These notes report only estimates from a machine-learned model of what the named methods would give, not calculations or measurements. Some random noise has been added.

The predicted relaxed work of adhesion for Cr(110) deposited over 0.17 ML of H on MgO(001) (rock salt structure) (remark: not checked against measurements), using estimated r2SCAN, is 0.7 J/m2.
Within estimated HSE06, the binding energy (drop in energy from two distant neutral defects to one neutral pair) for a defect pair in silicon with one N atom in an interstitial position next to a single W interstitial comes to about 1.4 eV.
Note on a film of Cd(0001) on RhSi(001) (FeSi structure) with O at a coverage of 0.80 ML at the interface (remark: this method has passed no lab check, and failed one on pairs that react): work of separation (relaxed separated slabs minus the joined interface, per unit area, with the impurity on its preferred side) with estimated r2SCAN+rVV10 is 0.9 J/m².
Estimated r2SCAN puts the bulk-to-interface transfer energy (dopant energy at the best interface site minus that in the semiconductor) for the La3In/Si(001) interface with one O atom in an interstitial position (remark: an idealized interface) at -1.6 eV.
For a single Zn interstitial and Te on a host lattice site side by side in Si (Fd-3m), estimated HSE06 gives the neutral-pair binding energy (positive when the pair is more stable than its separate neutral parts) as 0.0 eV.
For an extra O atom between lattice sites and the Ca-on-W substitution on neighbouring sites in WS2 (P63/mmc) (remark: all defects neutral), the estimated HSE06 defect-defect binding energy is 0.8 eV.
What does estimated HSE06 give for the complex binding energy (sum of the two neutral formation energies minus that of the neutral pair) of the Te-on-O substitution directly beside an interstitial Fe atom in Si2N2O? about 0.4 eV.
In this work, the interstitial-to-cluster binding energy for interstitial Ru held at a single Sn4V defect in germanium (remark: all defects neutral) at the estimated HSE06 level is 2.1 eV.
Based on estimated HSE06, the binding energy (separated minus paired, all defects neutral) for one Mg atom in place of a host Zn atom in the first coordination shell of a vacancy left by a missing Zn atom in ZnS (F-43m) is estimated at 0.45 eV.
What does estimated HSE06 give for the pair stabilization energy (energy saved by combining two neutral defects into a neutral complex) of the 1NN complex of a single Cu interstitial with F occupying one Ge site in Ge (Fd-3m)? 2.5 eV.
Question: For interstitial Sc located at the Si(001)/amorphous Hf0.5Zr0.5O1.45N0.36 boundary (remark: an idealized interface; a learned potential made the glass), what is the minimum segregation energy (interface minus semiconductor interior, at the most favourable site) in estimated r2SCAN? Answer: -4.7 eV.
The table lists the estimated r2SCAN solute segregation energy (energy with the dopant at its preferred interface site less that with it in the semiconductor) for an interface between ZrH and Si(110) containing a single Au interstitial (remark: an idealized interface) as about -3.6 eV.
We consider Ge on a host lattice site located at the Si(110)/ScGa3 boundary (remark: an idealized interface), for which the estimated r2SCAN segregation energy (final minus initial energy as the dopant leaves the semiconductor interior for the best interface site) is -0.2 eV.
Entry for substitutional Sn on the Si site at the plane of contact between NbIr and SiGe(001) (remark: an idealized interface): estimated r2SCAN segregation energy (best interface site versus semiconductor bulk, negative values favour pile-up) = -0.34 eV.
What does estimated HSE06 give for the pair dissociation energy (energy needed to split the neutral pair into isolated neutral defects) of a single Bi atom replacing Zn adjacent to the Si_O substitutional defect in wurtzite ZnO? 2.20 eV.
